Estimates for ideal, clean interfaces

## film of cubic HfIr$_{3}$(100) on orthorhombic Sr$_{2}$PdO$_{3}$(001)
ML-predicted r²SCAN+rVV10 results
remark: this method failed a lab check: work of separation
work of separation: 1.57 J/m²

## film of hexagonal holmium(0001) on hexagonal tungsten disulfide (0001)
ML-predicted r²SCAN+rVV10 results
remark: this method failed a lab check: work of separation
work of separation: 1.51 J/m²

## I41/amd NbBO4(100) on R-3m AgScO2(0001)
ML-predicted r²SCAN+rVV10 results
work of separation: 0.93 J/m²

## Re-ended rhenium diboride (0001) with a Pt$_{3}$Sn(111) overlayer
ML-predicted r²SCAN+rVV10 results
remark: this method has passed no lab check, and failed one on pairs that react
work of separation: 4.41 J/m²

## film of orthorhombic Ag$_{3}$Sn(001) on rhombohedral RbErO$_{2}$(0001)
ML-predicted r²SCAN+rVV10 results
remark: this method failed a lab check: work of separation
work of separation: 0.37 J/m²

## film of trigonal lanthanum oxysulfide (0001) on tetragonal Sr$_{4}$As$_{2}$O(001)
ML-predicted r²SCAN+rVV10 results
work of separation: 0.72 J/m²

## film of hexagonal titanium silicon carbide (10$\bar{1}$2) on rhombohedral HgIn(10$\bar{1}$4)
ML-predicted r²SCAN+rVV10 results
work of separation: 1.72 J/m²

## film of rhombohedral LaCuO$_{3}$(01$\bar{1}$2) on tetragonal hafnium oxide (100)
ML-predicted r²SCAN+rVV10 results
remark: this method failed a lab check: work of separation
work of separation: 1.7 J/m²

## film of cubic nickel(111) on orthorhombic zinc silicon nitride (100)
ML-predicted r²SCAN+rVV10 results
remark: this method failed a lab check: work of separation
work of separation: 2.55 J/m²

## film of cubic nickel monoaluminide (110) on cubic cobalt disilicide (110)
ML-predicted r²SCAN+rVV10 results
work of separation: 3.14 J/m²

## film of monoclinic magnesium metavanadate (001) on tetragonal Cs$_{2}$HgO$_{2}$(101)
ML-predicted r²SCAN+rVV10 results
work of separation: 0.22 J/m²

## film of cubic Na$_{3}$OCl(100) on tetragonal hafnium silicate (100)
ML-predicted r²SCAN+rVV10 results
work of separation: 1.21 J/m²